A fitted model's guesses for known or invented materials:

At the ML-DFT-r2SCAN level, Re-doped Ni at 400 K shows a ΔG_seg (bulk → GB) of -0.16 eV. According to ML-RPBE, the NiSi₄P₄ (0 0 1) surface [P1] has a DFT (RPBE) adsorption energy for O* of -0.54 eV. At the ML-DFT-r2SCAN level, Ga₃LaZn₂O₆ [C2/m] shows a hole effective mass of 1.04 mₑ. According to ML-r²SCAN+rVV10, amorphous 73In₂O₃-15Sc₂O₃-12Ga₂O₃ (mol%) (remark: a learned potential made the glass) has a ρ of 6.31 g/cm^3. According to ML-DFT-r2SCAN, the (10-10) surface of ZrTaC2 [P321] has a DFT-r2SCAN adsorption energy of atomic nitrogen of -1.14 eV. According to ML-r²SCAN with HSE06 band edges, Al on the Si site in zinc silicon phosphide [I-42d] (optimal growth conditions for forming the defect) (remark: further charges may be stable) has an E_form (E_F at midgap) of 0.15 eV. At the ML-r²SCAN+rVV10 on a learned potential's paths level, Ca migration by the vacancy mechanism in Ca5Ge2As6 [Pbam] (charge: 2, path: the easiest) shows a migration barrier of 0.58 eV. At the ML-DFT-r2SCAN level, Cr₂Nb₅ [P-1] shows a modulus of elasticity in shear of 44.6 GPa. According to ML-r²SCAN+U, AgCo2O4 [Pbcm] (at 300 K) has an isotopically pure κ_ph of 23.4 W m⁻¹ K⁻¹. According to ML-DFT-r2SCAN, barium disilicate [P-1] has a static relative permittivity of 8.9. At the ML-r²SCAN+rVV10 level, LaCuO₃(10-14) on YZn(100) (remark: this method failed a lab check) shows a work of separation (WoS) of 5.94 J/m^2. At the ML-HSE06 with spin–orbit coupling level, the In₀.₅₆₂₅Al₀.₄₃₇₅As₀.₅₆₂₅Sb₀.₄₃₇₅/Al₀.₈₇₅Ga₀.₁₂₅As₀.₆₈₇₅Sb₀.₃₁₂₅ heterojunction, pseudomorphic on Cd₀.₆₂₅Mg₀.₃₇₅S(110) (remark: this method failed a lab check) shows a conduction band step from the first layer to the second layer of 0.24 eV. At the ML-DFT-r2SCAN level, the Ag₃CoF₆ (1 0 0) surface [P2₁/c] shows an IP of 6.55 eV. According to ML-DFT-r2SCAN, the Ni_La + La_Ni antisite pair in La₃NiO₄ [P-3m1] (charge: 0) has a defect formation energy E_form of a closely spaced antisite pair of 4.80 eV. According to ML-r²SCAN+rVV10, antimony tritelluride [Fdd2] has an estimated electronic band gap of 0.26 eV. At the ML-HSE06 with spin–orbit coupling level, the GaAsP (12.5% P)/AlGaAs (43.75% Al) heterojunction, pseudomorphic on GaAs₀.₃₁₂₅P₀.₆₈₇₅(001) (remark: this method failed a lab check) shows a conduction band step from the first layer to the second layer of -0.06 eV. According to ML-DFT-r2SCAN, TiScRuO6 [P-31c] (remark: without LO-TO splitting) has a highest-frequency Γ mode without LO–TO splitting of 748 cm^-1. According to ML-DFT-r2SCAN, the InZrNCl (01-12) surface [P-3m1] has a work function φ of 3.72 eV. According to ML-r²SCAN+rVV10, the BeGa₂Se₄ (1 1 0) surface [Pmn2₁] has an E_surf of 0.56 J/m^2. At the ML-DD-RSH-CAM level, interstitial Ta in Ta2O5 [P42/mmc] (remark: further charges may be stable) shows a (0/+) level relative to the valence band maximum of 4.61 eV. According to ML-r²SCAN, quasi-harmonic to first order, Mg₂VNi₅B₂ [P4/mbm] has a mean linear thermal expansion coefficient at 300 K from r2SCAN of 11.5 10⁻⁶/K. At the ML-r²SCAN+rVV10 level, the (100) surface of NaSbO3 [Fd-3m] shows an IP of 5.91 eV. According to ML-DFT-r2SCAN, a-Si₀.₉₁Sc₀.₀₅Ta₀.₀₄O₁.₅₀₁N₀.₃₂₉ (remark: a learned potential made the glass) has an energy of formation of -2.54 eV atom⁻¹. According to ML-r²SCAN+rVV10, the TiAl(101)/GeO₂(0001) (quartz type) interface (remark: this method failed a lab check) has an interfacial cleavage energy of 1.81 J/m^2.